# Properties predicted by machine learning for materials that may not exist (not calculations)

Task: estimate the ML-r²SCAN+rVV10 result for the VTe₂–monolayer MoSe₂ interface.
Answer: work of adhesion W_adh for rigid separation 0.3 J/m^2